Within ML-HSE, Ni₃FeSi₂ (C2/m) is found to have an estimated band gap of 0.0 eV.
Within ML-r²SCAN with HSE06 band edges, LaPd₅ on 4H-SiC(0001) (remark: this method failed a lab check) is found to have an electron barrier of 1.4 eV.